Estimates, from a fitted model

For each compound: ML-estimated band-gap energy [electron volts]; ML-estimated thermal conductivity k [W m⁻¹ K⁻¹]; ML-estimated high-frequency dielectric constant; ML-estimated hardness [GPa]
Zn6S4.96Se0.04Cl2: 2.8 2.0 4.8 1.81
Nb2Bi2BaO9: 3.4 1.3 5.9 4.32
KSc3P2S10: 2.4 1.7 5.3 2.77
LaAlGa2O6: 4.9 3.3 3.4 10.4
CoPdCl4: 2.3 3.1 4.2 1.64
Ca2ZnO2Cl2: 4.2 2.9 3.4 2.75
BeCu2SnSe4: 1.2 3.3 8 3.11
Ag3SbSe3 (R3c, no. 161): 1.6 0.27 10 1.05
Mg(Bi19O29)2: 3.0 1.1 5.9 3.26
Sr2Ga0.99Al0.01TaO6: 4.4 3.6 4.1 10.4
Sb2Br0.8I3.2O13 (P212121, no. 19): 3.4 1.4 4.0 2.88
KLiZnO2: 4.1 3.6 3.1 3.42
Sr1.92Ba0.08GaNbO6: 3.8 3.3 4.3 9.8
LaGaFe2O6: 2.1 4.5 5.0 8.7
Cs2N2.3C0.7Br: 4.5 0.9 2.8 0.87
CsK0.1Ag1.9TeS6: 2.1 0.45 5.9 1.38